Properties predicted by machine learning for known or invented materials (not calculations).

interface between crystalline W₃TiN₄ and a-ZrO₂, interfacial oxygen 7 nm⁻² | ML-r2SCAN (remark: a learned potential made the glass) | unrelaxed work of separation: 4.36 J/m²
Co3Bi on amorphous Al2O3 | ML-r2SCAN (remark: a learned potential made the glass) | unrelaxed work of separation: 0.15 J/m²